Calculated results with some random noise added

approximate HSE06 gives a complex of aluminum in place of one silicon atom and substitutional carbon on the silicon sublattice in α-quartz SiO2 (remark: some electrons of C_Si(-2) may be the host's own; the host may rearrange around C_Si(-2)) a binding energy with the Fermi level at the conduction band's bottom of 0.07 eV.
approximate HSE06 gives Y substituting for Sn and N substituting for O on neighbouring sites in alpha-SnO (remark: N_O–Y_Sn(0) has rearranged away from the named sites) a binding energy (positive if they attract) (between neutral defects) of 0.94 eV.
approximate HSE06 predicts that a nearest-neighbor pair of a Li interstitial and an In_Ge substitution in diamond-cubic Ge in Fd-3m has a pair binding energy (In_Ge(-1) + Li_i(+1) → In_Ge–Li_i(0)) of 0.73 eV.
approximate HSE06 predicts that a complex of Sn at a Ga site and an O atom at an interstitial site in β-Ga2O3 has a neutral complex dissociation energy of 1.55 eV.
approximate HSE06 gives a complex of N replacing an O atom and a vacancy on the O site in cubic Sc2O3 in Ia-3 a complex binding energy, N_O(-1) + v_O(0) → N_O–v_O(-1) of 0.61 eV.
approximate HSE06 gives the Sr-on-La substitution and Hf substituting for La on neighbouring sites in hexagonal La2O3 (remark: a level of Hf_La(0) may be missing) a binding energy for all-neutral constituents of 4.38 eV.
approximate HSE06 gives a missing oxygen atom beside the aluminum vacancy in alpha-Al2O3 in R-3c (remark: the host may rearrange around v_Al–v_O(-3); v_Al can rearrange into a lower defect) a binding energy of the pair in charge state -3 of 0.2 eV.
approximate HSE06 gives the nearest-neighbour configuration of a single B atom replacing Al and B substituting for Al in wurtzite AlN a binding energy at E_F = the valence band's top of -0.08 eV.